Properties predicted by machine learning for real and hypothetical materials (not first-principles results):

[ML-GW (G0W0 from HSE06)] monoclinic Zr4Zn2In [Cc, monoclinic]: predicted energy band gap = 0.69 eV
[ML-HSE06] orthorhombic YSc2IO8 [Cmmm, orthorhombic]: predicted energy band gap = 3.51 eV